Estimated by a model fitted to DFT

estimated r2SCAN predicts that mobile interstitial Sr in charge state +2 in SiC (4H) has a migration barrier of 2.35 eV.

ML-estimated r2SCAN gives diffusing Ta interstitials in the 0 charge state in GaAs (zinc-blende) a migration barrier of 1.6 eV.